Throughout this document, values are a machine-learned model's estimates of what the named functional would produce, not calculations or measurements. Some random noise has been added.

The entry for Y at a site normally held by Zr with the Y_Hf substitutional defect as its nearest neighbour in HfZrO4 (Pc) records the ML-estimated HSE06 neutral complex binding energy as about 0.5 eV.
For the Zn_Ge substitutional defect and the Ag interstitial in adjacent positions in the germanium lattice (remark: all defects neutral), we find the ML-estimated HSE06 binding energy to be about 1.30 eV.
The ML-estimated r2SCAN segregation energy (final minus initial energy as the dopant leaves the semiconductor interior for the best interface site) for P on the Si sublattice located at the SiGe(001)/HfSi2 boundary (remark: an idealized interface) is -2.5 eV.
The table lists the ML-estimated r2SCAN+rVV10 separation energy per unit area (after relaxation, impurity kept on the side that minimizes the energy) for an overlayer of Au(111) on MoN-ended δ-MoN-type MoN(11-20) with Cl impurities at 1.3e15 cm⁻² at the buried interface (remark: this method has passed no lab check, and failed one on pairs that react) as about 0.8 J/m².
ML-estimated HSE06 puts the incremental binding energy (separate cluster and interstitial minus the combined complex, all neutral) for a complex of one vacancy and three Sn on adjoining lattice sites in Ge (Fd-3m) with an interstitial Mn atom attached at 2.3 eV.
Within the ML-estimated r2SCAN approximation, the segregation energy (best interface site versus semiconductor bulk, negative values favour pile-up) for one Sc atom in an interstitial position at the boundary between Si(110) and a film of Os (remark: an idealized interface) takes the value -2.8 eV.
